Estimates, from a fitted model

For each compound: ML-estimated ionization potential [eV]; ML-estimated melting temperature [K]; ML-estimated fundamental gap [eV]; ML-estimated thermal expansion coefficient [10⁻⁶/K]
Rb2Be5As4: 2.54 1542 1.6 18.1
Pb3CF13: 9.58 576 4.5 25.2
K6Ge3Mn4I12Cl14: 6.56 587 2.8 27.5
ZrO0.9Se1.1 (P-3m1): 6.37 1913 1.9 9.9
TeSN2OCl2: 7.06 370 2.6 27.0
O1.2Te0.8Zr: 5.58 1855 1.4 11.6
Zn0.41Sn1.59N2: 5.23 1296 1.4 9.0
Cu3SnS3: 5.06 981 1.1 13.6